1. RbLa2Ti2TaO10 (P4mm): ML-HSE06 hybrid DFT high-frequency dielectric constant 4.02
2. PdSr$_{2}$SeO$_{6}$ (C2/m): ML-r2SCAN meta-GGA high-frequency dielectric constant 4.69
3. SrK$_{2}$GeS$_{4}$ (P2$_{1}$): ML-HSE06 hybrid DFT high-frequency dielectric constant 3.73
4. EuGa2I8 (P2/c): ML-r²SCAN+rVV10 and HSE06 high-frequency dielectric constant 3.85